{"compound": "Co₂InLaCa₂O₈", "space_group": "P1, triclinic", "system": "temp. 300 K", "method": "ML-r2SCAN+U", "κL (isotopically pure) [W/m-K]": 3.2}
{"compound": "Al₃Y₆LiS₁₄", "space_group": "P3, trigonal", "system": "temp. 300 K", "method": "ML-r²SCAN", "κL (isotopically pure) [W/m-K]": 1.1}
{"compound": "HfBi₃Ge₅BO₁₈", "space_group": "P1, triclinic", "method": "ML-r²SCAN", "r2SCAN-BTE orientationally averaged lattice thermal conductivity at room temperature in the isotopically pure limit [W/m-K]": 1.6}
{"compound": "Li₂AgPS₄", "space_group": "I4̄2m, tetragonal", "system": "temp. 300 K", "method": "ML-r²SCAN", "κL (isotopically pure) [W/m-K]": 1.7}
{"compound": "In₂SnF₄", "space_group": "P4/nnc, tetragonal", "system": "temp. 300 K", "method": "ML-r2SCAN+rVV10", "κL (isotopically pure) [W/m-K]": 0.9}
{"compound": "CrInCl₆", "space_group": "C2, monoclinic", "system": "temp. 300 K", "method": "ML-r2SCAN+rVV10", "κL (isotopically pure) [W/m-K]": 3.1}
{"compound": "Li2Si2O5", "space_group": "Imm2", "system": "temperature: 300", "method": "ML-r²SCAN", "r2SCAN-BTE orientationally averaged lattice thermal conductivity at room temperature in the isotopically pure limit [W/m-K]": 23}
{"compound": "MgCsSb", "space_group": "P4/nmm, tetragonal", "method": "ML-r²SCAN", "r2SCAN-BTE orientationally averaged lattice thermal conductivity at room temperature in the isotopically pure limit [W/m-K]": 2.3}
{"compound": "MnSrNa₃N₃", "space_group": "R3̄, rhombohedral", "system": "temp. 300 K", "method": "ML-r²SCAN", "κL (isotopically pure) [W/m-K]": 3.0}
{"compound": "Sr2ZnCoO2S2", "space_group": "P3m1", "system": "at 300 K", "method": "ML-r²SCAN", "κL (isotopically pure) [W/m-K]": 6}
{"compound": "HgSr₂S₃", "space_group": "I4/mmm, tetragonal", "system": "temp. 300 K", "method": "ML-r²SCAN", "κL (isotopically pure) [W/m-K]": 1.8}
{"compound": "InAl3P4", "space_group": "P-43m", "method": "ML-r²SCAN", "r2SCAN-BTE orientationally averaged lattice thermal conductivity at room temperature in the isotopically pure limit [W/m-K]": 36}
{"compound": "Rb₃AsSe₄", "space_group": "Pnma, orthorhombic", "system": "temp. 300 K", "method": "ML-r2SCAN+rVV10", "κL (isotopically pure) [W/m-K]": 0.3}
{"compound": "ZnI2O4", "space_group": "Cc", "system": "temperature: 300", "method": "ML-r²SCAN", "r2SCAN-BTE orientationally averaged lattice thermal conductivity at room temperature in the isotopically pure limit [W/m-K]": 1.2}
{"compound": "AlBeAsTe", "space_group": "P6₃mc, hexagonal", "method": "ML-r²SCAN", "r2SCAN-BTE orientationally averaged lattice thermal conductivity at room temperature in the isotopically pure limit [W/m-K]": 57}
{"compound": "Sr2Sn2Se3S", "space_group": "P-1", "system": "temperature: 300", "method": "ML-r2SCAN+rVV10", "r2SCAN-BTE orientationally averaged lattice thermal conductivity at room temperature in the isotopically pure limit [W/m-K]": 1.3}
{"compound": "lithium scandium diphosphate", "space_group": "P2₁, monoclinic", "system": "temp. 300 K", "method": "ML-r²SCAN", "κL (isotopically pure) [W/m-K]": 3}
{"compound": "K6Ge2O7", "space_group": "P21/c", "system": "temperature: 300", "method": "ML-r²SCAN", "r2SCAN-BTE orientationally averaged lattice thermal conductivity at room temperature in the isotopically pure limit [W/m-K]": 0.9}
{"compound": "Mg₃Ba₃Br₈Cl₄", "space_group": "P1̄, triclinic", "method": "ML-r2SCAN+rVV10", "r2SCAN-BTE orientationally averaged lattice thermal conductivity at room temperature in the isotopically pure limit [W/m-K]": 0.5}
{"compound": "Ag₂Sb₄O₁₁", "space_group": "R3̄c, rhombohedral", "method": "ML-r²SCAN", "r2SCAN-BTE orientationally averaged lattice thermal conductivity at room temperature in the isotopically pure limit [W/m-K]": 1.9}
{"compound": "CuGa2O4", "space_group": "P4122", "method": "ML-r²SCAN", "r2SCAN-BTE orientationally averaged lattice thermal conductivity at room temperature in the isotopically pure limit [W/m-K]": 16}
{"compound": "Sr3Ga2MoO9", "space_group": "P63/mmc", "system": "at 300 K", "method": "ML-r2SCAN+U", "κL (isotopically pure) [W/m-K]": 2.4}
{"compound": "AuBiSr₂O₆", "space_group": "C2/m, monoclinic", "system": "temperature: 300", "method": "ML-r²SCAN", "r2SCAN-BTE orientationally averaged lattice thermal conductivity at room temperature in the isotopically pure limit [W/m-K]": 5}
{"compound": "Ca₂BaP₂", "space_group": "P3̄m1, trigonal", "system": "temp. 300 K", "method": "ML-r²SCAN", "κL (isotopically pure) [W/m-K]": 4}